Formula & Symmetry & Case & Method & Remark & Result \\
\hline
trigonal Hf$_{2}$N$_{2}$S(01-11)/orthorhombic SrCaSi(001) stack & - & - & ML-r²SCAN+rVV10 & this method failed a lab check & work of interfacial separation 1.0 J/m^2 \\
LuTi6In17SbI3O45 & C2/m & - & ML-r²SCANh & - & predicted energy gap 2.0 eV \\
monoclinic magnesium scandium selenide (MgSc$_{2}$Se$_{4}$) & P2$_{1}$/c & neutral vacant magnesium site (VMg), at the Mg-rich extreme & ML-r²SCAN+rVV10 & - & defect formation energy 4.2 eV \\
monoclinic Gd$_{5}$As$_{2}$O$_{10}$I & C2/m & - & ML-r²SCAN & - & m$_{h}$ 5 m_0 \\
Rb3LaCeTl3Bi4S12 & P-1 & at 300 K & ML-r²SCAN+rVV10 & - & lattice thermal conductivity without isotope scattering 0.7 W/(m·K) \\
PbTiO3/Ba0.5Sr0.5Zr0.5Ge0.5O3 on KTaO3(001) & - & - & an ML model of a dielectric-dependent hybrid + SOC & this method failed a lab check & valence band step from the second layer to the first layer 1.4 eV \\
triclinic C$_{12}$H$_{34}$N$_{2}$Nd$_{2}$O$_{26}$Ta$_{4}$ & P-1 & - & ML-HSE06 & 4f levels left out & predicted energy gap 5.6 eV \\
Ba2Nd3TaN18 & C2/c & - & ML-r²SCAN & - & bulk modulus K 68 GPa \\
triclinic Ca$_{4}$GeWTi$_{2}$O$_{12}$ & P-1 & - & ML-HSE06, on the structure from r²SCAN+U & - & ion-clamped dielectric constant 5.2 \\
β-AlGaO$_{3}$/β-Ga$_{2}$O$_{3}$ (substrate: β-Al$_{0.5}$Ga$_{1.5}$O$_{3}$(001)) & - & - & an ML model of a dielectric-dependent hybrid + SOC & this method failed a lab check & valence band step from the second layer to the first layer -0.1 eV \\
tetragonal Ni$_{6}$PdGa & P4/mmm & - & ML-r²SCAN & - & plasma frequency 5.2 eV \\
orthorhombic TlI(010)/TiO$_{2}$(101) [P4$_{2}$/mnm] stack & - & - & ML-r²SCAN+rVV10 & this method failed a lab check & work of interfacial separation 0.4 J/m^2 \\
monoclinic Na$_{3}$Ni$_{2}$Se$_{4}$ & C2 & - & ML-r²SCAN & - & formation enthalpy -0.8 eV per atom \\
β-Al$_{0.25}$In$_{0.5}$Ga$_{1.25}$O$_{3}$/β-(Al$_{0.375}$Ga$_{0.625}$)$_{2}$O$_{3}$ (substrate: β-Ga$_{2}$O$_{3}$(010)) & - & - & an ML model of a dielectric-dependent hybrid + SOC & this method failed a lab check & conduction band step from the first layer to the second layer 1.1 eV \\
amorphous LaSiO$_{x}$N$_{y}$ (La:Si = 71:29, O:N = 73:27) & - & - & ML-r²SCAN & a learned potential made the glass & formation energy E$_{f}$ -2.9 eV per atom \\
orthorhombic HfSnO$_{4}$ & Cmmm & substitutional nitrogen on the oxygen site (NO) & ML-HSE06 & further charges may be stable & E(0/-1) - E$_{VBM}$ 2.2 eV \\
trigonal SiTe$_{2}$(01-11)/rhombohedral RbLaSe$_{2}$(10-14) Schottky contact & - & - & ML-r²SCAN+rVV10 with HSE06 band edges & this method failed a lab check & n-type SBH 2.1 eV \\
Zr$_{2}$Ag in contact with 6H-SiC(0001) & - & - & ML-r²SCAN & - & interface energy 1.0 J/m^2 \\
rhombohedral B$_{7}$As$_{5}$Se$_{3}$ & R3m & - & ML-r²SCAN & - & r2SCAN high-frequency relative permittivity 9 \\
Cr3Ga on In2AsP(001) & - & - & ML-r²SCAN & - & interface energy 1.3 J/m^2 \\
film of amorphous Si$_{0.7}$Mg$_{0.3}$O$_{1.7}$ on monolayer WS$_{2}$ & - & - & ML-r²SCAN with hybrid band edges & a learned potential made the glass; this method failed a lab check & electron tunneling barrier 2.5 eV \\
AlAsSb (56.25% Sb)/AlAsSb (12.5% Sb) (substrate: GaAs(001)) & - & - & ML-HSE06 + SOC & this method failed a lab check & valence band step from the second layer to the first layer 0.6 eV \\
monoclinic Be$_{2}$Si$_{2}$As$_{3}$P & C2 & substitutional aluminum on the beryllium site (AlBe), in the growth regime where the defect forms most readily & ML-r²SCAN with HSE06 band edges & further charges may be stable & defect formation energy at mid-gap 0.5 eV \\
tetragonal Ra$_{8}$GeTi$_{7}$O$_{24}$ & I4mm & (110)-oriented surface & ML-r²SCAN+rVV10 & - & surface energy γ 1.3 J/m^2 \\
orthorhombic silicon diselenide (SiSe$_{2}$) & Ibam & substitutional fluorine on the selenium site (FSe) & ML-HSE06 & further charges may be stable & E(0/-1) - E$_{VBM}$ 1.9 eV \\
amorphous Al56Sr25Si19 oxide & - & - & an ML model of a learned potential & - & volumetric mass density 3.2 g/cm³ \\
cubic ScS(100)/orthorhombic La$_{2}$TiO$_{5}$(010) Schottky contact & - & - & ML-r²SCAN+rVV10 with HSE06 band edges & this method failed a lab check & n-type SBH 0.6 eV \\
trigonal YSc$_{2}$Al$_{9}$ & P-3m1 & - & ML-r²SCAN & - & G 60 GPa \\
GaSb/AlGaSb (37.5% Al) (substrate: Zn$_{0.5625}$Mg$_{0.4375}$Te(110)) & - & - & ML-HSE06 + SOC & this method failed a lab check & conduction band step from the first layer to the second layer 0.3 eV \\
tetragonal Al$_{4}$Cr$_{2}$Pd$_{9}$Au$_{9}$ & P4/mmm & - & ML-r²SCAN & - & G 44 GPa \\
rhombohedral Ti$_{3}$O & R-3c & (11-23)-oriented surface & an ML model of the study of adsorption in HSE06 (starting from r²SCAN's structures) & - & HSE06-calculated hydrogen adsorption energy ΔE_H -1.4 eV \\
MgY$_{2}$Se$_{4}$ spinel & - & - & ML-r²SCAN & - & r2SCAN high-frequency relative permittivity 5.6 \\